Machine-learning estimates, not calculations

crystal & theory & work of separation [J m-2] \\
\hline
palladium monogermanide (101)/molybdenum digermanide (100) junction & ML-predicted r²SCAN+rVV10 & 3.24 \\